Ga₃IrLa₃ (space group C2/m, monoclinic) / ML-r²SCAN / elastic constant (C13) 41 GPa